Calculated results with some random noise added

monoclinic HfO2 (P21/c), vacancy of Hf next to interstitial H by approximate HSE06 (remark: the host may rearrange around v_Hf–H_i(+1); the host may rearrange around v_Hf(0)) => E_b (Vac_Hf⁰ + H_i⁺ ⇌ (Vac_Hf-H_i)⁺, positive = bound) 0.86 eV